Machine-learning estimates, not calculations

quartz-type GeO₂, lithium–tantalum defect pair (Li_Ge–Ta_Ge) / ML-estimated hybrid DFT (HSE06) (remark: shallow levels aren't counted) / (0/-) defect level above the top of the valence band: 2.68 eV
HfO2 (Pca21), Lu on Hf's site next to N on O's site / ML-hybrid DFT (HSE06) (remark: shallow levels aren't counted) / (+/0) defect level above the top of the valence band: 1.97 eV